At the ML-r2SCAN shifted to the HSE06 gap level, Y₂TaO₄(PO₄) (I4̄m2) shows an energy at which direct absorption first reaches 1 per micrometre of 6.4 eV.
According to ML-r2SCAN shifted to the HSE06 gap, Au₂SnBr₈ (C2/m) has an energy at which direct absorption first reaches 1 per micrometre of 1.9 eV.
At the ML-r2SCAN shifted to the HSE06 gap level, Sr2HgF6 (Immm) shows an energy at which direct absorption first reaches 1 per micrometre of 5.7 eV.
According to ML-r2SCAN shifted to the HSE06 gap, Cd₃B₂SeS₅ (R3) has an energy at which direct absorption first reaches 1 per micrometre of 3.3 eV.
At the ML-r2SCAN+U shifted to the HSE06 gap level, FrGaVF₆ (Imma) shows an energy at which direct absorption first reaches 1 per micrometre of 3.7 eV.
At the ML-r2SCAN+rVV10 shifted to the HSE06 gap level, GeGa2As3 (C2/m) shows an energy at which direct absorption first reaches 1 per micrometre of 1.4 eV.
At the ML-r2SCAN+rVV10 shifted to the HSE06 gap level, PdAlSbTe4 (I-4) shows an energy at which direct absorption first reaches 1 per micrometre of 1.1 eV.
At the ML-r2SCAN+rVV10 shifted to the HSE06 gap level, Pb₉H₁₄O₄S (P1̄) shows an energy at which direct absorption first reaches 1 per micrometre of 2.7 eV.
According to ML-r2SCAN+rVV10 shifted to the HSE06 gap, C₁₀H₈MnN₆O₄Cr₂ (P1̄) has an energy at which direct absorption first reaches 1 per micrometre of 2.8 eV.
According to ML-r2SCAN+U shifted to the HSE06 gap, B₇Fe₃Ge₃O₂₁ (Cm) has an energy at which direct absorption first reaches 1 per micrometre of 3.7 eV.
According to ML-r2SCAN shifted to the HSE06 gap, KSmP4O12 (P21/c) has an energy at which direct absorption first reaches 1 per micrometre of 8.1 eV.
According to ML-r2SCAN+U shifted to the HSE06 gap, K₄Ni₃MnO₈ (C2/m) has an energy at which direct absorption first reaches 1 per micrometre of 2.3 eV.